Output of a DFT surrogate for materials that may not exist (not calculations).

Q: What does ML-r2SCAN give for the (0001) face of rhombohedral CdO2Sr in No. 166?
A: The estimated Eg,surf is 1.60 eV.

Q: What does ML-r2SCAN give for the (010) face of orthorhombic GaS6Y3 in No. 36?
A: The estimated Eg,surf is 1.41 eV.

Q: What does ML-r2SCAN give for the (010) surface of BaAl4Se7 in Pmn21?
A: The estimated Eg,surf is 2.30 eV.

Task: estimate the ML-r2SCAN result for the (100) face of monoclinic H2K3O9P2Sc in No. 12.
Answer: estimated Eg,surf 4.68 eV